Machine-learning estimates for materials that may not exist (not calculations):

ML-r2SCAN+rVV10 run on Fm-3m Co2MnSi(111) on Im-3m Ta(111) finished: contact potential = 0.1 eV
ML-r2SCAN+rVV10 run on Pmmn Cu3Al(100) on Fm-3m Al(111) finished: contact potential = 0.8 eV
ML-r2SCAN+rVV10 run on TiW(100) [bcc (100)]/RuAl(100) stack, coincidence cell 2 finished: contact potential = -0.6 eV
ML-r2SCAN+rVV10 run on AlB2-type YSi2(10-11)/Cu2GeTe3(010) stack finished: contact potential = -0.5 eV
ML-r2SCAN+rVV10 run on Hf2Si(001)/Cd(10-10) stack finished: contact potential = 0.3 eV
ML-r2SCAN+rVV10 run on NiSi2(110)/Ni(111) stack, coincidence cell 2 finished: contact potential = -0.3 eV
ML-r2SCAN+rVV10 run on ScPd3(110)/NdZn(100) stack, coincidence cell 4 finished: contact potential = 0.7 eV
ML-r2SCAN+rVV10 run on YMg(110)/SrTl(111) stack finished: contact potential = 0.2 eV